ScTaO4 (C2/c), interstitial Sc, in the growth that favours it most
functional: ML-r2SCAN with HSE06 band edges
remark: further charges may be stable
formation energy with Fermi level at valence band top (charge +2): -3.44 eV

cubic BaCaHfTiO6 (Fm-3m, cubic)
functional: ML-DD-r2SCANH with spin-orbit coupling
excess of the least direct gap over the band gap by DD-r2SCANH: 0.001 eV

monoclinic Sr5Ac2O10 (Cc, monoclinic)
functional: ML-r2SCAN meta-GGA
longitudinal sound speed: 4.79 km/s

tetragonal Hf2C (I41/amd, tetragonal)
functional: ML-r2SCAN meta-GGA
mean sound speed: 3.12 km/s